Estimates for ideal, clean interfaces

At the ML-predicted r2SCAN+rVV10 level, the Pt(111)/MoN(10-10) interface shows a work of separation of 3.38 J/m^2.
At the ML-predicted r2SCAN+rVV10 level, R-3m Ti8C5(0001) on Im-3m Nb(111) shows a work of separation of 4.35 J/m^2.
According to ML-predicted r2SCAN+rVV10, the Ti3AlC2(0001)/YbPd(111) interface has a work of separation of 3.43 J/m^2.
At the ML-predicted r2SCAN+rVV10 level, Im-3m Ir3Ge7(100) on F-43m ScPtSb(100) (remark: this method failed a lab check: work of separation) shows a work of separation of 2.17 J/m^2.